## K4Ru(NO2)6 (R-3, rhombohedral)
ML-r2SCAN results
ε(0): 5.69

## CdSb2Te2W3Cl2O18 (Pc)
ML-r2SCAN results
ε(0): 25.0

## Li2CaPd3F14 (R3m)
ML-r2SCAN results
ε(0): 6.50

## Zn2InSi3As5 (I-42d, tetragonal)
ML-HSE06 results
ε(0): 12.6